Machine-learning estimates, not calculations

| formula | symmetry | case | method | remark | result |
|---|---|---|---|---|---|
| wurtzite GaN | - | indium at a gallium site paired with a nitrogen vacancy | ML-HSE06 | - | binding energy at E_F = the valence band's top 0.08 eV |
| α-Al2O3 | - | Ca substituting for Al next to Na at an Al site | estimated HSE06 | shallow levels aren't counted | +1/0 level, VBM-referenced 0.65 eV |
| 4H-SiC | - | S on Si moving with a neighbouring V_Si in charge state +2 | surrogate r2SCAN | - | migration enthalpy 5.93 eV |
| monoclinic HfO2 | - | Lu on Hf's site next to interstitial Ni | ML-HSE06 | - | binding energy with pair and constituents neutral 3.28 eV |
| wurtzite AlN | - | Sn on the Al sublattice paired with O at a site normally held by N at nearest-neighbour distance | surrogate HSE06 | shallow levels aren't counted | transition level above valence band (0/-2) 5.26 eV |
| Si | Fd-3m | Se migration by the vacancy mechanism, diamond-cubic, on Si's site, paired with a vacancy of Si, charge -1 | surrogate HSE06 | - | activation energy for migration 1.46 eV |